Approximate values: calculated results with some random noise added.

For a system consisting of P for Si in plane 4 (site 1, with 4 Si as neighbours) at a contact of amorphous Co0.50Si0.50 on Si, sample 2, the approximate r2SCAN (VASP, relaxed, k points: 4) change in n-type Schottky barrier height is about -1.0 eV.
With the approximate r2SCAN (VASP, relaxed, k points: 6) functional, the change in n-type Schottky barrier height for the aluminum impurity occupying germanium site 3 in plane 5, surrounded by 1 Ge and 3 Si, at an amorphous Ti0.33(Si,Ge)0.67 contact on Si0.5Ge0.5 (sample 4) works out to about 0.8 eV.
For As for Si in plane 2 (site 1, with 1 Ge and 3 Si as neighbours) at a contact of amorphous Ti0.62(Si,Ge)0.38 on Si0.5Ge0.5, sample 3, the change in n-type Schottky barrier height at the approximate r2SCAN (VASP, relaxed) level of theory is -0.09 eV.
Property: change in n-type Schottky barrier height; system: Ga_Si at the a-Ti0.50Si0.50/Si contact (sample 11, plane 1, site 1, neighbours: 3 Ti, 3 Si); approximate r2SCAN (VASP, unrelaxed) value: 0.05 eV.
If approximate r2SCAN (VASP, unrelaxed, k points: 4) is used for sample 14 of the contact of amorphous Ti0.50Si0.50 on silicon with Si replaced by P at plane 5, site 4 (4 Si neighbours), the resulting change in n-type Schottky barrier height is -0.5 eV.
Question: For Si0.5Ge0.5 contacted by amorphous Ti0.50(Si,Ge)0.50 (wide sample 4) with the Si atom at site 1 of plane 5 (first neighbours: 3 Ge, 1 Si) replaced by As, what is the change in n-type Schottky barrier height in approximate HSE06+SOC? Answer: about -0.4 eV.
As for the phosphorus impurity occupying germanium site 3 in plane 4, surrounded by 1 Ge and 3 Si, at an amorphous Ti0.50(Si,Ge)0.50 contact on Si0.5Ge0.5 (sample 2), the change in n-type Schottky barrier height with approximate HSE06+SOC comes out at about -0.31 eV.
System: sample 17 of the contact of amorphous Ti0.50Si0.50 on silicon with Si replaced by S at plane 3, site 1 (4 Si neighbours); functional: approximate r2SCAN (VASP, relaxed); change in n-type Schottky barrier height: -0.69 eV.
With the approximate r2SCAN (Ansatz, on VASP's structure) functional, the change in n-type Schottky barrier height for sample 23 of the contact of amorphous Ti0.50Si0.50 on silicon with Si replaced by B at plane 4, site 1 (4 Si neighbours) works out to about 0.69 eV.
As for wide sample 2 of an amorphous Ti0.50Si0.50 contact on Si with Sb at interstitial site 1 of the film (neighbours: 2 Ti, 7 Si), the change in n-type Schottky barrier height with approximate r2SCAN (VASP, relaxed) comes out at about 0.06 eV.
The approximate HSE06+SOC functional places the change in n-type Schottky barrier height for As substituting for Si on the film side of the interface between Si and amorphous Co0.50Si0.50 (sample 1, site 2, coordinated by 4 Co and 2 Si) at -0.21 eV.
With the approximate HSE06+SOC functional, the change in n-type Schottky barrier height for As substituting for Si on the film side of the interface between Si and amorphous Ni0.50Si0.50 (sample 3, site 1, coordinated by 1 Ni and 3 Si) works out to about -0.15 eV.
Question: For sample 1 of the contact of amorphous Ti0.50Si0.50 on silicon with Si replaced by Sb at plane 3, site 3 (4 Si neighbours), what is the change in n-type Schottky barrier height in approximate HSE06+SOC? Answer: about -0.37 eV.
In the case of sample 1 of the contact of amorphous Zr0.50Si0.50 on silicon with Si replaced by Ga at plane 2, site 3 (4 Si neighbours), the change in n-type Schottky barrier height from approximate r2SCAN (VASP, relaxed) is 0.2 eV.
